Within ML-r2SCAN+rVV10, PdPb₂I₆ (P2₁/c, no. 14) (at a temperature of 300 K) is found to have an isotope-pure lattice thermal conductivity (LTC) of 0.4 W m⁻¹ K⁻¹.